Ca/AlP(001) stack by ML-r²SCAN -> specific interfacial energy -1.76 J m-2
KCsSiSeS2 (C2/m, no. 12) by ML-r2SCAN+rVV10 -> heat of formation -1.28 eV atom⁻¹
two-layer PdSe by ML-r2SCAN+rVV10 (remark: this method failed a lab check) -> work of separation 0.573 J m-2
Cu2GeIrO (Cc) by ML-r²SCAN -> shear modulus G 35.2 GPa
Ni(111)/scheelite-structured CaWO4(112) by ML-r2SCAN+rVV10 with HSE06 band edges -> electron injection barrier 1.42 eV
ZnCdF4 (I4_1cd, no. 110) by ML-r²SCAN -> predicted band-gap energy 3.68 eV
ZnAgBS3 (Cc, no. 9), neutral V_Ag center, Ag-rich by ML-r²SCAN -> ΔEf 0.97 eV
Co3Si12Pd2S (R3m, no. 160), Co_Pd + Pd_Co antisite pair, charge: 0 by ML-r²SCAN -> antisite pair formation energy (nearby sites) -0.16 eV
interface of AgNbO3 with BiScO3, pseudomorphic on K0.5Ag0.5TaO3(001) by an ML model of a dielectric-dependent hybrid + SOC (remark: this method failed a lab check) -> valence-band offset (first layer minus the second layer) -0.02 eV
FeBa2TeO6 (R-3m, no. 166), neutral V_O center, O-rich by ML-r2SCAN+U -> ΔEf 2.88 eV
dibarium trisilicate (P2_1/c, no. 14) by ML-r2SCAN+rVV10 -> K0 68 GPa
AuPtHf (Cmcm, no. 63) by ML-r²SCAN -> heat of formation -0.97 eV atom⁻¹
ZrIr3/diamond(111) stack by ML-r²SCAN -> specific interfacial energy 3.54 J m-2
CaMg3C4O12 (R32, no. 155), Cl_O center by ML-r2SCAN with HSE06 band edges (remark: further charges may be stable) -> transition level ε(0/-) measured from the VBM 4.59 eV
monolayer ZrSe3 on Ca2N by ML-r2SCAN+rVV10 with HSE06 band edges (remark: this method failed a lab check) -> electron injection barrier 0.23 eV
C32H30Ag2N4O8 (P-1, no. 2) by ML-r2SCAN+rVV10 -> me* 5.8 m0